Every entry in this file is a machine-learned estimate of what the listed functional would return, not a calculated or measured result. Some random noise has been added.

What does ML-r²SCAN give for the impurity-modified work of separation of an overlayer of RuAl(110) on YAlO₃(100) with 10.5 chlorine atoms per square nanometre at the buried interface (remark: not checked against measurements)? about 0.3 J/m^2.
This section concerns the Cr(110)/TiN(110) stack with 9.2 atoms of carbon per square nanometre between the layers (remark: this method has passed no lab check, and failed one on pairs that react), whose separation energy per unit area (after relaxation, impurity kept on the side that minimizes the energy) in ML-r2SCAN+rVV10 is 3.10 J/m^2.
Turning to the interface between Sn(100) and ZrN(110) containing 0.90 ML of hydrogen (remark: this method has passed no lab check, and failed one on pairs that react), the ML-r2SCAN+rVV10 work of separation (relaxed separated slabs minus the joined interface, per unit area, with the impurity on its preferred side) amounts to 0.7 J/m^2.
Property: relaxed work of separation (impurity left on the energetically preferred surface); system: the Tl(0001)/Zr-terminated Zr₂SnC(0001) stack with 8.7 atoms/nm² of hydrogen between the layers (remark: this method has passed no lab check, and failed one on pairs that react); ML-r2SCAN+rVV10 value: 1.29 J/m^2.
The short answer is that the ML-r2SCAN+rVV10 impurity-modified work of separation for Mo₂N(001) covered first with a sheet density of 9.2e14 hydrogen atoms per cm² and then with Mo(110) (remark: this method has passed no lab check, and failed one on pairs that react) is 3.2 J/m^2.
Checked the ML-r2SCAN+rVV10 relaxed work of adhesion for the Al(001)/HfSi₂(111) boundary decorated with fluorine at 7.9 atoms per nm² (remark: this method has passed no lab check, and failed one on pairs that react) and got 1.10 J/m^2.
